Properties predicted by machine learning for possibly hypothetical materials

When Na2[B(OH)4]Cl (space group P4/nmm) is calculated with ML-r2SCAN meta-GGA (remark: without LO-TO splitting), the maximum zone-center phonon frequency (no LO-TO splitting) is 3705 1/cm.
We ran ML-HSE06 + spin-orbit coupling on the In0.375Ga0.625As0.4375Sb0.5625–aluminum arsenide heterointerface, pseudomorphic on In0.625Al0.375As(001) (remark: this method failed a lab check) and found that its valence band offset ΔE_v (positive if lower in AlAs) is 0.94 eV.
We ran ML-r2SCAN meta-GGA on Ti2Cu3 on ZnSe(110) and found that its interfacial energy σ is 0.00 J/m2.
We ran ML-r2SCAN+rVV10 on cubic calcium oxide (100) on top of perovskite yttrium scandate (001) (remark: this method failed a lab check) and found that its work per unit area to separate the interface into two free surfaces is 0.97 J/m2.
We ran ML-r2SCAN+rVV10 on Mg3H4O (space group P-3m1) and found that its E_f is -0.92 eV/atom.
When the point defect Li_Cd in Cd2Si2AsP3 (space group C2) is calculated with ML-HSE06 hybrid DFT (remark: further charges may be stable), the acceptor ionization energy (0/1-) is 0.01 eV.
When YZr3 (space group Pm-3m) is calculated with ML-r2SCAN meta-GGA, the estimated energy band gap is 0.00 eV.
When amorphous Al55Mg30Si15 oxide is calculated with ML-r2SCAN+rVV10 (remark: a learned potential made the glass), the Young's modulus is 126 GPa.
We ran ML-HSE06 hybrid DFT on the point defect Li_Zn in Cu6Zn3As4S12 (space group R3) (remark: further charges may be stable) and found that its acceptor ionization energy (0/1-) is 0.06 eV.
When the Ba4Sr4Ca(105) surface (space group I4/mmm) is calculated with ML-r2SCAN meta-GGA, the E_surf is 0.35 J/m2.
When Na in Mo at 400 K is calculated with ML-r2SCAN meta-GGA, the Gibbs free energy of grain boundary segregation is -1.24 eV.
We ran ML-r2SCAN+rVV10 on 1L-WSe2 contacted by titanium disulfide and found that its rigid work of separation is 0.31 J/m2.
We ran ML-HSE06 hybrid DFT on the Rb3NaCu2P2(010) surface (space group Pm) (from the bulk band edges) and found that its ionisation energy is 2.22 eV.
When a-SiO2/a-HfO2 (oxide layer: 75% Yb + 25% Ti) is calculated with ML-r2SCAN meta-GGA (remark: a learned potential made the glass; this method failed a lab check; the HfO2 is largely crystalline), the threshold voltage shift is -0.153 V.
When In2AlAsSe3 (space group P1) (temperature: 300) is calculated with ML-r2SCAN meta-GGA, the isotopically pure average lattice thermal conductivity at 300 K (r2SCAN, BTE) is 5.2 W/m·K.
When a-Cu93H7 (density 3.455 g/cm³) is calculated with ML-r2SCAN+rVV10 (remark: a learned potential made the glass), the per-atom formation energy is 0.36 eV/atom.
We ran ML-r2SCAN meta-GGA on the Zr2C(0001) surface (space group R-3m) and found that its E_surf is 1.65 J/m2.
When β′-NbRu(101) on top of tetragonal hafnium oxide (001) is calculated with ML-r2SCAN+rVV10 (remark: this method failed a lab check), the work per unit area to separate the interface into two free surfaces is 2.41 J/m2.
We ran ML-r2SCAN meta-GGA on MnRhTiTe4 (space group Cm) and found that its shear elastic modulus is 27.2 GPa.
When the neutral point defect V_Be in Mg3Be3As2N2 (space group R3m) (in the beryllium-rich limit) is calculated with ML-r2SCAN meta-GGA, the formation enthalpy is 1.58 eV.
When the (0001) surface of Ba2BeZn3P4 (space group P-3m1) is calculated with ML-RPBE, the hydrogen adsorption energy calculated with the RPBE functional is 0.43 eV.
We ran ML-r2SCAN meta-GGA on amorphous Ni45Ti23Al18Ga14 oxide (remark: a learned potential made the glass) and found that its zero-frequency dielectric constant is 14.5.
When Ca7MgInPt3Au4 (space group Pmn21) is calculated with ML-r2SCAN meta-GGA, the bulk modulus B_0 is 59 GPa.
When Al0.3125Ga0.6875As/In0.3125Ga0.6875P on In0.8125Al0.1875As(001) is calculated with ML-HSE06 + spin-orbit coupling (remark: this method failed a lab check), the conduction band offset ΔE_c (positive if lower in Al0.3125Ga0.6875As) is 0.05 eV.
When the (510) surface of Fe2ZrF8 (space group C2/m) is calculated with ML-r2SCAN meta-GGA, the ionisation energy is 4.82 eV.
We ran ML-r2SCAN meta-GGA on the half-Heusler ZrCoSn(111) surface and found that its vacuum work function is 3.82 eV.
When the lanthanum scandate (100) (orthorhombic perovskite type)/gold(001) interface is calculated with ML-r2SCAN+rVV10 with HSE06 band edges, the n-type SBH is 3.06 eV.
We ran ML-HSE06 hybrid DFT on the TaV3O4(PO4)4(101) surface (space group I4) (from the bulk band edges) and found that its ionisation energy is 9.86 eV.
When Sc2VO4(AsO4) (space group P3) is calculated with ML-TASK, the estimated energy band gap is 3.59 eV.
When a-Si0.74Sc0.2Ta0.06O1.241N0.459 is calculated with ML-r2SCAN meta-GGA (remark: a learned potential made the glass), the estimated band gap including tail states is 3.11 eV.
When largely disordered RhTi on amorphous Al2O3 is calculated with ML-r2SCAN meta-GGA (remark: a learned potential made the glass; this method failed a lab check), the effective workfunction Φ_eff is 3.98 eV.
When amorphous Si54Al32Sr14 oxynitride with 37% N is calculated with ML-r2SCAN meta-GGA (remark: a learned potential made the glass), the zero-frequency dielectric constant is 8.3.